Fm-3m Ir(110) on Cmc21 Gd3GaO6(110) by ML-r2SCAN+rVV10 with HSE06 band edges (remark: this method failed a lab check; 4f levels left out) => n-type Schottky barrier height 2.42 eV
film of GdFeO3-type SrRuO₃(010) on cubic Ge(100) by ML-r2SCAN+rVV10 with HSE06 band edges (remark: this method failed a lab check) => n-type Schottky barrier height 0.71 eV
film of hexagonal Zr₅Al₃C(101̄0) on monoclinic ZnV₂O₆(201) by ML-r2SCAN+rVV10 with HSE06 band edges (remark: this method failed a lab check) => n-type Schottky barrier height 0.42 eV
Fm-3m HfC(100) on F-43m AlP(110) by ML-r2SCAN+rVV10 with HSE06 band edges (remark: this method failed a lab check) => n-type Schottky barrier height 0.76 eV
film of cubic TaN(100) on t-ZrO₂(001) by ML-r2SCAN+rVV10 with HSE06 band edges (remark: this method failed a lab check) => n-type Schottky barrier height 0.92 eV
film of CsCl-type TbMg(110) on quartz-type AlAsO₄(011̄2) by ML-r2SCAN+rVV10 with HSE06 band edges (remark: this method failed a lab check; 4f levels left out) => n-type Schottky barrier height 0.77 eV
film of tetragonal MoO₂(101) on rhombohedral InGaZnO₄(112̄0) by ML-r2SCAN+rVV10 with HSE06 band edges (remark: this method failed a lab check) => n-type Schottky barrier height -0.13 eV
film of CrSi2-type NbGe₂(101̄0) on orthorhombic CaH₂(100) by ML-r2SCAN+rVV10 with HSE06 band edges (remark: this method failed a lab check) => n-type Schottky barrier height 1.44 eV
film of cubic YPt₃(100) on trigonal BiPO₄(101̄0) by ML-r2SCAN+rVV10 with HSE06 band edges (remark: this method failed a lab check) => n-type Schottky barrier height 1.89 eV
film of B2 PrCd(111) on rhombohedral SbI₃(101̄1) by ML-r2SCAN+rVV10 with HSE06 band edges (remark: this method failed a lab check; 4f levels left out) => n-type Schottky barrier height 0.49 eV
film of hexagonal TaB₂(101̄2) on bixbyite Lu₂O₃(100) by ML-r2SCAN+rVV10 with HSE06 band edges (remark: this method failed a lab check) => n-type Schottky barrier height 1.72 eV
Fm-3m Ir2P(110) on P42/mnm SnO2(110), fit 2 by ML-r2SCAN+rVV10 with HSE06 band edges (remark: this method failed a lab check) => n-type Schottky barrier height -0.01 eV
film of orthorhombic Pd₂B(010) on hexagonal BN(0001) by ML-r2SCAN+rVV10 with HSE06 band edges (remark: this method failed a lab check) => n-type Schottky barrier height 2.53 eV
film of tetragonal TaAs(001) on orthorhombic perovskite YScO₃(100) by ML-r2SCAN+rVV10 with HSE06 band edges (remark: this method failed a lab check) => n-type Schottky barrier height 1.90 eV
film of tetragonal TiSb₂(110) on orthorhombic Ba₂ZnBi₂(010) by ML-r2SCAN+rVV10 with HSE06 band edges (remark: this method failed a lab check) => n-type Schottky barrier height 0.24 eV
P21/m HfTe3(001) on R3m BaTiO3(11-20) by ML-r2SCAN+rVV10 with HSE06 band edges (remark: this method failed a lab check) => n-type Schottky barrier height 1.66 eV
film of Co2Si-type Ni₂Ge(001) on tetragonal SnO₂(101) by ML-r2SCAN+rVV10 with HSE06 band edges (remark: this method failed a lab check) => n-type Schottky barrier height 0.00 eV
film of body-centered cubic W(110) on B1 LiF(100) by ML-r2SCAN+rVV10 with HSE06 band edges (remark: this method failed a lab check) => n-type Schottky barrier height 5.52 eV
film of 3C-Ag(110) on marcasite-type OsSb₂(010) by ML-r2SCAN+rVV10 with HSE06 band edges (remark: this method failed a lab check) => n-type Schottky barrier height 0.14 eV
film of hexagonal WN(0001) on orthorhombic Cu₃AsS₄(110) by ML-r2SCAN+rVV10 with HSE06 band edges (remark: this method failed a lab check) => n-type Schottky barrier height 0.43 eV
film of rhombohedral Y₂C(0001) on rhombohedral CdCN₂(112̄0) by ML-r2SCAN+rVV10 with HSE06 band edges (remark: this method failed a lab check) => n-type Schottky barrier height 1.20 eV
film of tetragonal TaO₂(100) on orthorhombic LaScO₃(100) by ML-r2SCAN+rVV10 with HSE06 band edges (remark: this method failed a lab check) => n-type Schottky barrier height 1.73 eV
film of hexagonal Zr(0001) on low-BaSi₂O₅(100) by ML-r2SCAN+rVV10 with HSE06 band edges (remark: this method failed a lab check) => n-type Schottky barrier height 1.10 eV
film of inverse perovskite Ti₃AlN(100) on tetragonal AgYTe₂(101) by ML-r2SCAN+rVV10 with HSE06 band edges (remark: this method failed a lab check) => n-type Schottky barrier height 0.45 eV
Fm-3m Au(111) on Fd-3m MgAl2O4(100), fit 2 by ML-r2SCAN+rVV10 with HSE06 band edges (remark: this method failed a lab check) => n-type Schottky barrier height 3.42 eV
P63/mmc V2AlC(0001) on C2/c V2Se9(110) by ML-r2SCAN+rVV10 with HSE06 band edges (remark: this method failed a lab check) => n-type Schottky barrier height 0.80 eV
Pm-3m HoMg(100) on Fm-3m PbF2(110), fit 4 by ML-r2SCAN+rVV10 with HSE06 band edges (remark: this method failed a lab check; 4f levels left out) => n-type Schottky barrier height 1.62 eV
film of cubic Ir₃Ge₇(110) on cubic GaN(110) by ML-r2SCAN+rVV10 with HSE06 band edges (remark: this method failed a lab check) => n-type Schottky barrier height 0.96 eV
film of orthorhombic BiTi₈O₇(010) on trigonal Mg₄Ta₂O₉(0001) by ML-r2SCAN+rVV10 with HSE06 band edges (remark: this method failed a lab check) => n-type Schottky barrier height 1.68 eV
I4/mmm TiAl3(101) on Pnma GeSe(100) by ML-r2SCAN+rVV10 with HSE06 band edges (remark: this method failed a lab check) => n-type Schottky barrier height 0.42 eV
film of NaCl-type InTe(100) on orthorhombic FeSe₂(010) by ML-r2SCAN+rVV10 with HSE06 band edges (remark: this method failed a lab check) => n-type Schottky barrier height 1.32 eV
film of cubic TaN(100) on antiferroelectric PbZrO₃(001) by ML-r2SCAN+rVV10 with HSE06 band edges (remark: this method failed a lab check) => n-type Schottky barrier height 0.02 eV